Approximate values from a learned model for materials that may not exist (not first-principles results)

compound & space group & case & theory & remark & (+/0) donor level above the valence band [eV] \\
\hline
magnesium chromium oxide (MgCr$_2$O$_4$) & P2$_1$/c & interstitial Mg & ML-r²SCAN with HSE06 band edges & further charges may be stable & 3.79 \\
Cu$_2$HgGeSeS$_3$ & Cm & P substituting for S & ML-r²SCAN with HSE06 band edges & further charges may be stable & 0.15 \\